Estimated by a model fitted to DFT

When the cubic PtAl(110)/orthorhombic Ni2Si(100) interface is calculated with ML-predicted r2SCAN+rVV10, the W_sep is 3.63 J/m^2.
When Pm-3m AuZn(111) on Cmc21 WP2(111) is calculated with ML-predicted r2SCAN+rVV10, the W_sep is 2.05 J/m^2.